Machine-learning estimates, not calculations

* cubic TmAu(111)/cubic Fe(100) stack: surrogate r²SCAN+rVV10 W_sep 2.83 J m⁻²
* orthorhombic Ni2Ge(001)/orthorhombic SrCaSn(100) stack: surrogate r²SCAN+rVV10 (remark: this method failed a lab check: work of separation) W_sep 1.89 J m⁻²